ML-r2SCAN+rVV10 gives the (010) surface of BaSe3 (P21212) a predicted gap at face of 0.50 eV. ML-r2SCAN gives the (11-20) surface of MgZrO3 (R-3) a predicted gap at face of 4.43 eV. ML-r2SCAN predicts that the (10-2) facet of K₂Na₂O₄Se (P2₁/c) has a predicted gap at face of 3.14 eV. ML-r2SCAN+rVV10 gives the (11-20) facet of Br₁₂CoSr₇ (R-3) a predicted gap at face of 0.82 eV. ML-r2SCAN+rVV10 predicts that the (210) surface of Hg(O2)F3 (P2/m) has a predicted gap at face of 0.99 eV. ML-r2SCAN+rVV10 gives the (001) surface of RuI4 (Pbca) a predicted gap at face of 0.28 eV. ML-r2SCAN+rVV10 predicts that the (10-10) surface of Ta2TeH2SeO2 (P63mc) has a predicted gap at face of 0.97 eV. ML-r2SCAN gives the (100) facet of Ag₂NbS₆V₂ (P-1) a predicted gap at face of 0.16 eV. ML-r2SCAN+rVV10 predicts that the (110) facet of BaMg₂MnSe₄ (Cmcm) has a predicted gap at face of 1.87 eV. ML-r2SCAN+rVV10 predicts that the (001) surface of ZnIn2SnSb4 (I-42m) has a predicted gap at face of 0.09 eV. ML-r2SCAN gives the (102) facet of LiAlSe₂ (lithium aluminum selenide) (I-42d) a predicted gap at face of 2.82 eV. ML-r2SCAN+U predicts that the (010) surface of La5Pb2O12 (P1) has a predicted gap at face of 0.85 eV.